# Predictions of a model fitted to DFT

We ran ML-r2SCAN with HSE06 band edges on substitutional F on the N site in monoclinic BeLiN (P2_1/c, monoclinic) (growth conditions giving the lowest defect formation energy) (remark: further charges may be stable) and found that its midgap formation energy is 1.19 eV.
We ran ML-r2SCAN meta-GGA on orthorhombic Ga2GeSe(110) (Pna2_1, orthorhombic) and found that its ionization energy is 4.98 eV.
We ran ML-r2SCAN meta-GGA on orthorhombic Cu2Ca (Cmcm, orthorhombic) and found that its estimated E_gap is 0.00 eV.
When monoclinic OsYCa2O6 (P2_1/c, monoclinic) is calculated with ML-r2SCAN+U and PBEsol+U, the ε_inf is 5.58.
When AlAs0.5625P0.4375/Al0.0625Ga0.9375As on InAs0.4375P0.5625(001) is calculated with ML-HSE06+SOC (remark: this method failed a lab check), the conduction band offset (Al0.0625Ga0.9375As relative to AlAs0.5625P0.4375) is -0.20 eV.
When F-43m CdSe(110) on Pnna BiTaO4(010) is calculated with ML-r2SCAN+rVV10 (remark: this method failed a lab check), the work of separation is 0.47 J/m^2.
When hexagonal GaMnLa3S7 (P6_3, hexagonal) is calculated with ML-r2SCAN meta-GGA, the ε_s is 18.0.
We ran ML-r2SCAN meta-GGA on hexagonal GaAgZr (P-62c, hexagonal) and found that its formation enthalpy is -0.38 eV atom⁻¹.
We ran ML-r2SCAN meta-GGA on monoclinic CoLiSi2O6 (C2/c, monoclinic) and found that its ε_inf is 3.95.
We ran ML-r2SCAN meta-GGA on glassy AlScSiOx (Al:Sc:Si = 56:22:22) (remark: a learned potential made the glass) and found that its ΔE_f is -3.20 eV atom⁻¹.
When SrNiGa (P63/mmc) is calculated with ML-r2SCAN meta-GGA, the plasma frequency is 4.85 eV.
When the (001) surface of CaAlSb (P4/nmm) is calculated with ML-r2SCAN meta-GGA, the electron work function is 2.75 eV.